Formula & Space group & Functional & Remark & Result \\
\hline
Fr2SrIBrCl2 & Imm2 & ML-r2SCAN+rVV10 & - & CBM effective mass 0.4 m_0 \\
Al₄CaCoCuLa & P2₁/m, No. 11 & ML-DFT-r2SCAN & - & shear modulus 44 GPa \\
Ge₂RhSi₂W₃ & P4/mmm, No. 123 & ML-DFT-r2SCAN & - & estimated energy band gap 0.0 eV \\
a-SiO₂/(Al,V)Ox/a-HfO₂ (Al:V = 50:50 in the interlayer) & - & ML-DFT-r2SCAN & a learned potential made the glass; this method failed a lab check; the HfO2 is largely crystalline & threshold voltage shift 0.03 V \\
CaHf₀.₂₅Ti₀.₇₅O₃–NaNbO₃ heterointerface (substrate: PbZr₀.₅Ge₀.₅O₃(001)) & - & an ML model of a dielectric-dependent hybrid + spin-orbit coupling & this method failed a lab check & VBO (first layer relative to the second layer) -0.1 eV \\
Fe/4H-SiC (0001̄) interface & - & ML-r2SCAN with HSE06 band edges & this method failed a lab check & n-type Schottky barrier height 1.2 eV \\
Pbam Ru5Si3(010) on P41212 MgAs4(103) & - & ML-r2SCAN+rVV10 & this method failed a lab check & interface separation energy 2.2 J m⁻² \\
YPMo2O8 & P2/c & ML-r2SCAN+U & - & bulk modulus 132 GPa \\